Values estimated by a neural network:

crystal  theory  remark  electron barrier [eV]
Mo/4H-SiC(0001)  ML-r2SCAN with HSE06 band edges  this method failed a lab check  1.14
Ti2In5 on Ge(001)  ML-r2SCAN with HSE06 band edges  this method failed a lab check  0.53
LaSi/SiGe(001)  ML-r2SCAN with HSE06 band edges  this method failed a lab check  0.44
ZrMo2/β-Ga2O3(-201)  ML-r2SCAN with HSE06 band edges  this method failed a lab check  -0.09
BaSi/AlGaN2(000-1)  ML-r2SCAN with HSE06 band edges  this method failed a lab check  2.27
MoNi3 on α-Ga2O3(11-20)  ML-r2SCAN with HSE06 band edges  this method failed a lab check  0.81
Au2Pb/c-BN(110)  ML-r2SCAN with HSE06 band edges  this method failed a lab check  1.97
Ni4B3 on InGaAs2(001)  ML-r2SCAN with HSE06 band edges  this method failed a lab check  -0.02